compound  symmetry  theory  interband contribution to ε2 at 3 eV
orthorhombic YAu4Pd2  Cmmm  ML-r2SCAN  11
trigonal Ti4GaTe2N  P-3m1  ML-r2SCAN  13
cubic HfNi4Pt  F-43m  ML-r2SCAN  13
monoclinic AuCrGeTe5  Pm  ML-r²SCAN+rVV10  15